# Output of a DFT surrogate for materials that may not exist (not simulated directly)

When IrCu2Zn (space group I-4m2) is calculated with ML-r²SCAN, the absorption cross section per unit volume of a small sphere in water from 700 to 1350 nm is 5.06 μm²/μm³.